compound  symmetry  system  theory  remark  result
monolayer MoSe2 on PtTe2  -  -  ML-r2SCAN+rVV10  -  unrelaxed work of separation 0.28 J/m²
AuNdLaO4  Cm, No. 8  -  ML-HSE06+D3  4f levels left out  estimated band gap 1.84 eV
BeBH3  Pnma, No. 62  -  ML-r²SCAN  -  shear modulus 16.2 GPa
Rh(110) (Fm-3m) deposited on Sc2Se3(001) (Fddd)  -  -  ML-r2SCAN+rVV10  this method failed a lab check  work of separation 2.20 J/m²
NiIr2Na2Se6  P-31m, No. 162  -  ML-r²SCAN  -  electronic permittivity by r2SCAN 12.1
Mg4HgCd2ZnSb16  P1  -  ML-r2SCAN+rVV10  -  formation energy -0.11 eV/atom
TiRaSi2O7  Cmcm, No. 63  -  ML-r²SCAN  -  bulk modulus 93 GPa
Mo3SeBr3Cl4  C2/c, No. 15  -  ML-r2SCAN+rVV10  -  estimated band gap 1.80 eV
VCr2Se4  C2/m, No. 12  chromium on the selenium site (Cr_Se)  ML-HSE06  further charges may be stable  transition level above valence band (0/-1) 0.89 eV
Fe  Fm-3m, No. 225  single iridium impurity atom  ML-r²SCAN  -  heat of solution from its element -0.22 eV
CoGaSc2  Cmcm  (023) surface  ML-r²SCAN  -  work function 3.59 eV
Mg6Ti3V2BiCl24  P-31m  -  ML-r2SCAN+U  -  hole mass 16.9 m_e
(102)-oriented SrCa2TeO6 surface  P21/c, No. 14  -  ML-r²SCAN  -  surface energy 1.17 J/m2
(111)-oriented Cr2AgTe4 surface  Fd-3m, No. 227  -  ML-RPBE  -  adsorption energy of COOH by RPBE -0.40 eV
P6/mmm TaB2(0001) on Pna21 CdP2(010)  -  -  ML-r2SCAN+rVV10 with HSE06 band edges  this method failed a lab check  electron barrier 1.17 eV
SnCuLi8CN3  P42/m, No. 84  titanium substituting for tin (Ti_Sn)  ML-PBE0  further charges may be stable  transition level above valence band (0/-1) 1.77 eV